ML-HSE06 predicts that the (121) facet of Tl2SeBr6 (I4/m) (from the bulk band edges) has a VBM depth below vacuum of 7.0 eV.
ML-HSE06 predicts that the (10-3) facet of Pr2Tl2HgP4S17 (P2_1) (from the bulk band edges) (remark: 4f levels left out) has a VBM depth below vacuum of 6.4 eV.
ML-r2SCAN+D3 gives amorphous Ge47Si8Se26Te19 (remark: a learned potential made the glass) an estimated electronic gap not counting tail states of 1.2 eV.
ML-r2SCAN+rVV10 predicts that ZnW2O5 (P1) has an electron band mass of 1.8 m₀.
ML-r²SCAN gives a neutral vacant lithium site in Li2SiS3 (Cmc2_1) (Li-rich conditions) a formation energy E_f of 4.0 eV.
ML-r2SCAN+rVV10 gives amorphous Sb22Ge26S52 (remark: a learned potential made the glass) a modulus of elasticity of 25 GPa.
ML-r²SCAN gives Al in dilute solid solution in bcc W a solution energy referenced to the solute's elemental chemical potential of 0.0 eV.
ML-r2SCAN+rVV10 predicts that the (01-12) facet of gratonite Pb9As4S15 has a VBM depth below vacuum of 5.3 eV.
ML-r2SCAN+U gives Ca6CrRu2O12 (C2/m) an estimated E_gap of 0.0 eV.
ML-r2SCAN+rVV10 gives Al(001) on Sn-ended Zr2SnC(0001) (211 MAX structure) (remark: this method failed a lab check) a separation work of 1.9 J m⁻².
ML-r2SCAN+rVV10 predicts that non-crystalline Ta0.69Ca0.17Lu0.14O2.105 (remark: a learned potential made the glass) has a modulus of elasticity of 90 GPa.
ML-r²SCAN gives Li3Cd3Fe12SbS24 (P-1) a shear modulus μ of 17 GPa.
ML-r2SCAN+rVV10 with HSE06 band edges predicts that the Zn(0001)–1L-WSSe (S side down) interface (remark: this method failed a lab check) has a ΦBn of 0.4 eV.
ML-r²SCAN predicts that Na4Al3Ge3O12Br (P-1) has a static dielectric constant κ of 5.4.
ML-r²SCAN predicts that Fe5Ge3 (P63/mcm) has a free-carrier plasma frequency of 2.7 eV.
ML-PBEsol + SOC predicts that Ti7WB8 (Fm-3m) has a bulk resistivity at room temperature of 20 micro-ohm cm.